| Compound | Method | Shear wave velocity [km/s] |
|---|---|---|
| double perovskite SmSr<sub>2</sub>SbO<sub>6</sub> | ML-r²SCAN | 3.40 |